Machine-learning estimates, not calculations

{"formula": "hafnium dioxide", "sg": "Pca21", "case": "Co in an interstitial position next to Zr at the Hf position", "xc": "ML-predicted HSE06", "E_bind (energy released on pairing) for Fermi level at the host's own trapped hole's level [eV]": 0.06}
{"formula": "4H-SiC", "sg": "P63mc", "case": "Sn on C's site next to interstitial N", "xc": "estimated HSE06", "remark": "shallow levels aren't counted", "donor level (0/+) below Ec [eV]": 1.56}
{"formula": "m-zirconium oxide", "case": "In at the Zr position next to F at the O position", "xc": "surrogate HSE06", "E_bind (energy released on pairing) for EF at midgap [eV]": 0.48}
{"formula": "gallium mononitride", "case": "interstitial Ga next to Cl at the N position", "xc": "ML-HSE06", "remark": "shallow levels aren't counted", "donor level (0/+) above Ev [eV]": 3.14}